YZn₂Al₂ [I4/mmm, tetragonal]; ML-r2SCAN meta-GGA; elastic constant (C33): 154 GPa
Ni₄MoAs₇Pd [R3m, rhombohedral]; ML-r2SCAN meta-GGA; universal anisotropy index: 0.32